# Predictions of a model fitted to DFT for possibly hypothetical materials (not first-principles results)

Q: What does ML-HSE give for SrCa₂Sn₄Se₄S₄ [Pm]?
A: The predicted E_gap is 0.90 eV.

Q: What does ML-HSE give for Sr₂₁La₆O₂₆ [P1]?
A: The predicted E_gap is 0.11 eV.

Q: What does ML-HSE give for C₆H₁₂ClBiO₃ [P2₁]?
A: The predicted E_gap is 5.27 eV.

Task: estimate the ML-HSE result for TiRhAl₂ [F4̄3m].
Answer: predicted E_gap 0.00 eV

Task: estimate the ML-HSE result for BaMgMnTe₃ [Cmcm].
Answer: predicted E_gap 1.95 eV

Q: What does ML-HSE give for K3Rb3Se6Cl2 [Amm2]?
A: The predicted E_gap is 2.00 eV.

Q: What does ML-HSE give for LiInGe2O6 [Pnna]?
A: The predicted E_gap is 4.51 eV.

Task: estimate the ML-HSE result for Nb₆C₅F₇ [P1].
Answer: predicted E_gap 0.00 eV

Q: What does ML-HSE give for C₃H₁₀Cu₂O₁₄ [P1̄]?
A: The predicted E_gap is 4.12 eV.

Q: What does ML-HSE give for YTiN₂ [P3]?
A: The predicted E_gap is 0.13 eV.

Q: What does ML-HSE06+D3 give for BaPdCuTe₂ [P3m1]?
A: The predicted E_gap is 0.00 eV.

Task: estimate the ML-HSE result for Pd₂NiSb [P4/mmm].
Answer: predicted E_gap 0.00 eV

Q: What does ML-HSE give for AsP6 [P2]?
A: The predicted E_gap is 1.72 eV.

Task: estimate the ML-HSE result for KNa2TlI4 [P2/m].
Answer: predicted E_gap 3.87 eV

Task: estimate the ML-HSE result for Cs₄Tc₆(CN)₄S₉ [P1̄].
Answer: predicted E_gap 1.80 eV

Task: estimate the ML-HSE result for Sc3Hf2Pt2Po3Sn5 [Imm2].
Answer: predicted E_gap 0.00 eV